Estimated by a model fitted to DFT

h-BN [P63/mmc], Be on B's site next to P on N's site / estimated HSE06 (remark: shallow levels aren't counted) / (3+/2+) CTL above the VBM 0.47 eV
α-quartz SiO₂, (Oᵢ–B_{Si}) defect complex / ML-HSE06 / Eb (> 0 is attractive) for (B_{Si}-Oᵢ)³⁻ formed from B_{Si}⁻ + Oᵢ²⁻ -1.65 eV